| crystal | space group | case | functional | remark | ionisation energy [eV] |
|---|---|---|---|---|---|
| CsRb2UCl6 | P21/c | (101) surface, from the bulk band edges | ML-r2SCAN+U+rVV10 | - | 3.70 |
| tetragonal Ga<sub>2</sub>GeSe | I-42d | (101) surface plane, from the bulk band edges | ML-r2SCAN+rVV10 | - | 4.94 |
| rhombohedral SrGa<sub>2</sub>S<sub>4</sub> (strontium gallium sulfide) | R-3 | (01-12) surface plane, from the bulk band edges | ML-r2SCAN | - | 6.31 |
| InTaO4 | P2/c | (100) surface, from the bulk band edges | ML-HSE06 | - | 8.02 |
| orthorhombic Sm<sub>3</sub>Si<sub>2</sub>O<sub>8</sub>Cl | Pnma | (010) surface plane, from the bulk band edges | ML-HSE06 | 4f levels left out | 7.87 |
| LaAgTeS | R-3m | (10-14) surface, from the bulk band edges | ML-r2SCAN+rVV10 | - | 5.10 |
| Li₄PtHfO₆ (010) | #5 | from the bulk band edges | ML-r2SCAN | - | 5.49 |
| tetragonal ReBiCaO<sub>6</sub> | P-42<sub>1</sub>m | (310) surface plane, from the bulk band edges | ML-r2SCAN | - | 6.75 |
| trigonal Mn(OH)<sub>2</sub> (manganese dihydroxide) | P-3m1 | (01-11) surface plane, from the bulk band edges | ML-r2SCAN+U+rVV10 | - | 4.10 |
| tetragonal ScSrS<sub>2</sub>F | P4/nmm | (111) surface plane, from the bulk band edges | ML-HSE06 | - | 5.52 |
| hexagonal Ba<sub>3</sub>CoGe<sub>3</sub>N<sub>3</sub> | P6<sub>3</sub>/m | (11-20) surface plane, from the bulk band edges | ML-r2SCAN | - | 2.16 |
| rhombohedral InZnPS | R-3m | (01-15) surface plane, from the bulk band edges | ML-HSE06 | - | 5.59 |